These calculated values have been blurred a little, so none is exact.

Our approximate r²SCAN estimate of the upper-bound migration barrier for 3D percolation for vacancy-mediated C diffusion on the O sublattice in polar orthorhombic hafnia (doubly negative) is about 3.56 eV.
The approximate r²SCAN functional places the trap level E_t − E_v (+2/+1) for As on Si's site next to a vacancy of O in alpha-quartz SiO2 (P3221) (remark: the host may rearrange around As_Si–v_O(+2); As_Si–v_O(+2) may not be converged; the host may rearrange around As_Si–v_O(+1)) at 0.09 eV.
When a pair made of a La dopant on an Al site and a Zr dopant on an Al site (La_Al–Zr_Al) in alpha-aluminum oxide is treated with approximate r²SCAN, the E_rel (lowest found at r = 3.85 Å, q = +1, zero at the nearest pair) is 1.06 eV.
In this work, the metastable trap depth E_c − E_t (0/-1) for a pair made of a Mg dopant on a Ti site and a Mg dopant on a Ti site (Mg_Ti–Mg_Ti) in rutile (titanium dioxide) (remark: sensitive to the host's soft mode; the host may rearrange around Mg_Ti–Mg_Ti(0)) at the approximate HSE level is about 3.08 eV.
At the approximate HSE level, the metastable trap depth E_c − E_t (+6/+5) for C on O's site next to interstitial H in monoclinic HfO2 (P21/c) (remark: C_O–H_i(+5) may not be converged) is 4.84 eV.
Within approximate HSE, the trap level E_t − E_v (+2/0) for a pair made of an As substitutional and interstitial N (As_Si–N_i) in silicon-I comes to about -0.2 eV.
